{"formula": "56.7Ta2O5·33.3ZrO2·10Nb2O5 glass", "xc": "ML-r²SCAN+rVV10", "remark": "a learned potential made the glass", "mass density (ρ) [g/cm³]": 6.8}